Compound; Method; Volumetric mass density [g/cm^3]
amorphous silicon tantalum oxynitride (Ta/(Si+Ta) = 0.38, N/(N+O) = 0.32); an ML model of a learned potential; 4.6
a-Zn0.62La0.31Si0.07O1.225; an ML model of a learned potential; 4.9
amorphous silicon titanium oxynitride (Ti/(Si+Ti) = 0.12, N/(N+O) = 0.18); an ML model of a learned potential; 2.5
amorphous Si59Y32La9 oxide; an ML model of a learned potential; 3.6
amorphous Si56Ti31Mg13 oxynitride with 32% N; an ML model of a learned potential; 3.1
amorphous As20S41Se39; an ML model of a learned potential; 3.3
amorphous Ti60Al27Si13 oxide; an ML model of a learned potential; 3.7
amorphous Si30Se60S10; an ML model of a learned potential; 2.9
a-Si0.19Se0.31S0.5; an ML model of a learned potential; 2.4
a-Ga0.05Ge0.12Si0.06Se0.77; an ML model of a learned potential; 3.9
a-Sr0.21Si0.21Se0.58; an ML model of a learned potential; 3.9
amorphous aluminum silicon tantalum oxynitride (Si/(Al+Si+Ta) = 0.38, Ta/(Al+Si+Ta) = 0.21, N/(N+O) = 0.36); an ML model of a learned potential; 4.2
a-Ge0.05Sb0.22S0.73; an ML model of a learned potential; 3.3
amorphous aluminum silicon yttrium oxynitride (Si/(Al+Si+Y) = 0.27, Y/(Al+Si+Y) = 0.16, N/(N+O) = 0.05); an ML model of a learned potential; 3.2
a-Al0.54Si0.37La0.09O1.685; an ML model of a learned potential; 3.0
a-Te0.68Mg0.32O1.68; an ML model of a learned potential; 4.4
amorphous tantalum silicon oxynitride (Si/(Ta+Si) = 0.3, N/(N+O) = 0.14); an ML model of a learned potential; 5.6
a-Al0.4Si0.29Y0.23Sr0.08O1.605; an ML model of a learned potential; 3.4
amorphous silicon scandium oxynitride (Sc/(Si+Sc) = 0.31, N/(N+O) = 0.4); an ML model of a learned potential; 3.0
a-Si0.07As0.31Se0.62; an ML model of a learned potential; 4.0
amorphous Sb9Ge16Se52S23; an ML model of a learned potential; 3.8
a-Ga0.29Si0.17S0.54; an ML model of a learned potential; 2.8
a-Ga0.06Ge0.04Sb0.19Se0.65S0.06; an ML model of a learned potential; 4.7
amorphous Sb9Si6Se38Te47; an ML model of a learned potential; 5.0
amorphous silicon magnesium oxynitride (Mg/(Si+Mg) = 0.21, N/(N+O) = 0.4); an ML model of a learned potential; 2.7
amorphous Ge30Ga15S36Se19; an ML model of a learned potential; 3.9
a-Si0.4Sr0.4Ti0.2O1.6; an ML model of a learned potential; 3.6
amorphous aluminum silicon oxynitride (Si/(Al+Si) = 0.48, N/(N+O) = 0.09); an ML model of a learned potential; 2.6
amorphous aluminum silicon oxynitride (Si/(Al+Si) = 0.32, N/(N+O) = 0.06); an ML model of a learned potential; 2.7
a-Al0.58Ta0.42O1.92; an ML model of a learned potential; 5.2
amorphous silicon strontium zirconium oxynitride (Sr/(Si+Sr+Zr) = 0.3, Zr/(Si+Sr+Zr) = 0.13, N/(N+O) = 0.32); an ML model of a learned potential; 3.6
amorphous S50Y28Al22 oxide; an ML model of a learned potential; 3.4